Surrogate-model predictions for known or invented materials.

Mg-Ni-Bi compound MgNiBi (space group P4/nmm), (111) surface | ML-DFT-r2SCAN | *CO adsorption energy ΔE from r2SCAN -1.86 eV
Sc2Pd6Ga (space group R-3m), (01-15) surface | ML-RPBE | energy of adsorption of OOH (GGA-RPBE) 2.45 eV
tungsten oxide (W<sub>2</sub>O<sub>5</sub>) (space group P-4), (101) surface | ML-RPBE | energy of adsorption of OH (GGA-RPBE) -1.23 eV
hafnium niobium arsenide (HfNbAs) (space group I4/mmm), (001) surface | ML-RPBE | RPBE ΔE<sub>ads</sub>(*H) -0.11 eV
Tm-Mg-Zn compound TmMgZn (space group P-62m), (21-30) surface | ML-RPBE | RPBE ΔE<sub>ads</sub>(*H) -0.75 eV
tantalum niobium carbide (Ta<sub>2</sub>Nb<sub>2</sub>C<sub>3</sub>) (space group C2/m), (31-2) surface | ML-RPBE | RPBE ΔE<sub>ads</sub>(*H) -0.58 eV
Fe-Co compound FeCo (space group P-3m1), (10-14) surface | ML-BEEF-vdW, on RPBE's structures | OH adsorption energy (BEEF-vdW) -0.63 eV
Y3TlVPd17 (space group Cmm2), (010) surface | ML-RPBE | energy of adsorption of OH (GGA-RPBE) 0.34 eV
Y3NiC (space group Cmcm), (011) surface | an ML model of the study of adsorption in HSE06 (starting from r2SCAN's structures) | energy of hydrogen adsorption with the Heyd–Scuseria–Ernzerhof (HSE06) functional -1.16 eV
aluminum palladium thorium sulfide (Al<sub>3</sub>Pd<sub>12</sub>ThS<sub>16</sub>) (space group Fm-3), (211) surface | ML-RPBE | energy of adsorption of CO (GGA-RPBE) -0.88 eV
Ca-Sm-Ir compound Ca<sub>5</sub>Sm<sub>2</sub>Ir (space group R-3m), (20-25) surface | ML-RPBE | energy of adsorption of OH (GGA-RPBE) -2.28 eV
radium aluminum bismuth oxide (Ra<sub>3</sub>AlBiO) (space group Cmmm), (201) surface | ML-DFT-r2SCAN | ΔE_F* (r2SCAN) -2.82 eV
magnesium vanadium boride (MgVB<sub>3</sub>) (space group Cmcm), (110) surface | ML-RPBE | RPBE ΔE<sub>ads</sub>(*O) -1.84 eV
Zr-Re-Ir-Ru compound Zr<sub>5</sub>Re<sub>2</sub>Ir<sub>3</sub>Ru<sub>2</sub> (space group I422), (100) surface | ML-RPBE | RPBE ΔE<sub>ads</sub>(*N) -1.72 eV
Ga1 S3 Y3 (space group Cmcm), (021) surface | an ML model of the study of adsorption in HSE06+D4 (starting from r2SCAN's structures) | energy of adsorption of nitrogen from D4-corrected HSE06 -0.96 eV
Ti2Nb2Ru (space group I4/mmm), (103) surface | an ML model of the study of adsorption in HSE06+D4 (starting from r2SCAN's structures) | energy of adsorption of hydrogen from D4-corrected HSE06 -1.34 eV